Estimates, from a fitted model

# ML-estimated band gap [electronvolts]; ML-estimated atomic volume [Å³]; ML-estimated Vickers hardness [GPa]; ML-estimated Debye temperature [K]; ML-estimated formation enthalpy [eV/atom]
LuSb₂ClO₄, 2.44, 15.69, 3.64, 320, -2.24
IrS$_3$C$_3$ (P2$_1$/c), 2.46, 20.1, 3.86, 220, 0.09
Cd$_4$Sb$_2$I$_{2.85}$Rb$_{0.15}$, 1.89, 34.5, 1.19, 129, -0.42
BiOsSe, 0.29, 20.9, 4.95, 284, -0.11
AgScSeS, 1.64, 21.1, 1.77, 232, -1.32
Ga$_{0.938}$In$_{0.062}$As$_{0.04}$Sb$_{0.96}$, 0.64, 28.6, 4.09, 266, -0.21
Rb$_{0.4}$K$_{0.6}$Te (I4/mcm), 1.35, 42.7, 0.70, 143, -0.96
SbRuS, 0.95, 18.11, 8.9, 420, -0.47
C$_{0.4}$O$_{0.6}$, 4.64, 12.28, 2.66, 275, -0.96
Sr$_2$Ru$_3$O$_9$, 0.19, 13.19, 6.5, 345, -1.74
Hg1.85Cl0.15Ru2O7, 0.71, 12.97, 5.1, 286, -0.86
CsGaO2, 4.92, 18.28, 3.88, 292, -2.12
Sr$_2$Cu$_{0.05}$Ni$_{0.95}$TeO$_6$, 3.62, 12.28, 8.0, 380, -2.25
Ca$_3$Fe$_3$Se$_7$, 0.87, 23.6, 1.57, 215, -1.18
La3.9Pr0.1FeSb2S10, 0.98, 23.2, 2.51, 259, -1.62
Ag$_{1.48}$Ba$_6$Sn$_{5.52}$S$_{16}$, 1.90, 26.3, 2.19, 220, -1.31
Mn1.92Co0.08O, 1.63, 11.76, 6.5, 439, -1.21
Cu1.22Ni0.7O0.99N0.09 (Pn-3m), 1.77, 11.16, 4.10, 313, -0.67
LiGa$_{0.98}$In$_{0.02}$Se$_2$, 3.22, 23.1, 2.30, 260, -1.05
Mg$_{0.25}$Zn$_{0.75}$SiAs$_2$, 1.81, 21.9, 7.9, 333, -0.28
CsTa₀.₉₈Nb₀.₀₂WO₆, 3.53, 15.70, 6.0, 318, -2.62
Mn$_2$Ba$_3$O$_7$, 1.67, 14.70, 6.3, 372, -2.63
EuIn$_2$Br$_8$, 3.14, 33.6, 0.76, 128, -1.41
GaAg$_3$Te$_2$Se$_9$, 1.27, 26.1, 1.59, 166, -0.19